Estimated by a model fitted to DFT

Task: estimate the ML-predicted r²SCAN+rVV10 result for orthorhombic SrTa2O6 (100) deposited on orthorhombic YScO3 (100).
Answer: work of separation W_sep 2.86 J/m²

Q: What does ML-predicted r²SCAN+rVV10 give for tetragonal TlInTe2 (110) deposited on trigonal MgBe2N2 (10-11)?
A: The work of separation W_sep is 0.36 J/m².

Task: estimate the ML-predicted r²SCAN+rVV10 result for orthorhombic ZrSi2 (001) deposited on cubic Nb3Sn (100).
Answer: work of separation W_sep 3.23 J/m²

Task: estimate the ML-predicted r²SCAN+rVV10 result for Fm-3m Fe3Si(111) on Pm-3m PdCu3(111).
Answer: work of separation W_sep 3.23 J/m²

Task: estimate the ML-predicted r²SCAN+rVV10 result for hexagonal NbSe2 (0001) deposited on hexagonal ThNi2 (10-11).
Answer: work of separation W_sep 1.9 J/m²

Task: estimate the ML-predicted r²SCAN+rVV10 result for trigonal Ti2O (0001) deposited on cubic BN (110) (remark: this method failed a lab check: work of separation).
Answer: work of separation W_sep 3.95 J/m²

Q: What does ML-predicted r²SCAN+rVV10 give for hexagonal NbN (10-11) deposited on tetragonal AlGaAs2 (112) [zincblende (110)] (remark: this method failed a lab check: work of separation)?
A: The work of separation W_sep is 2.22 J/m².

Task: estimate the ML-predicted r²SCAN+rVV10 result for P42/mnm IrO2(110) on R-3m CsICl2(01-12) (remark: this method failed a lab check: work of separation).
Answer: work of separation W_sep 1.29 J/m²